Estimates, from a fitted model

# ML-estimated thermal conductivity κ [W/(cm K)]; ML-estimated compression modulus [GPa]
Gd4FeCuGe4O16 | 0.0264, 133
Rb2NaTiF7 | 0.0124, 31.4
MgCO2 | 0.096, 88
LaAs3PtO7 | 0.0225, 59
Co2Ge3 | 0.111, 144
ScYbSi2O7 | 0.0491, 157
SrMg5Sb4 | 0.0261, 37.9
K2SeS4 | 0.0104, 15.9